Rough figures, taken from calculations and perturbed at random

anatase TiO2, La_Ti with a neighbouring V_Ti in charge state -5 | approximate HSE06 | long-range migration barrier (along [1 0 0]): 2.18 eV
Ge in Fd-3m, Sb_Ge + V_Ge complex in the -2 charge state, diamond-cubic, unpaired electrons: 1 | approximate r2SCAN (remark: At the lowest form or the saddle a carrier is only weakly bound, and spreads over much of the supercell; The program warned of excitonic_instability at the lowest form or on the highest hop, so an electronic state may not be the lowest) | migration barrier (in all three dimensions): 0.94 eV
C in Fd-3m, O migration by the vacancy mechanism, diamond-cubic, on C's site, paired with a vacancy of C, charge -1, unpaired electrons: 3 | approximate r2SCAN (remark: The lowest form's or the saddle's largest moves, in the smaller cell and then in HSE06, add up to over 0.8 Å, so HSE06's value is less sure; If the spin changes on the way, to 1 unpaired electrons, the barrier in r2SCAN could be as low as 4.81 eV; If the spin changes on the way, to 1 unpaired electrons, the barrier in HSE06 could be as low as 5.16 eV) | diffusion barrier (in all three dimensions): 5.15 eV
SiGe in F-43m, interstitial vanadium diffusion, ordered zinc-blende, q=+2, unpaired electrons: 3 | approximate r2SCAN | migration barrier (in all three dimensions): 1.61 eV
GaP in F-43m, Co(i) with charge 0, zinc-blende, unpaired electrons: 1 | approximate HSE06 (remark: The search reached its limit of time before it had tried every likely hop, so a lower path is likelier than usual) | long-range migration barrier (in all three dimensions): 0.36 eV
bixbyite Sc2O3, Sn interstitial in the +4 charge state | approximate r2SCAN | rate-limiting migration barrier (in all three dimensions): 3.19 eV
ZrSiO4 in I41/amd, Cl migration by the vacancy mechanism, zircon-type, on O's site, paired with a vacancy of O, charge +3 | approximate r2SCAN | migration barrier (in all three dimensions): 3.14 eV
Ga2O3, Ge_Ga–V_Ga pair in the -2 charge state, β-phase | approximate r2SCAN | migration energy (along [0 1 0]): 2.5 eV